| Compound | Space group | Method | Result |
|---|---|---|---|
| (211) GaCu3 surface | Pm-3m | ML-r²SCAN | E_surf 1.5 J/m2 |
| Bi2CdSr | I4/mmm | ML-r²SCAN | formation energy -0.6 eV per atom |
| Y48ZnSb16Mo7 | I-4 | ML-r²SCAN+rVV10 | formation energy -0.6 eV per atom |
| V4RbO10 | P-1 | ML-r²SCAN+U | predicted band gap E_g 0.6 eV |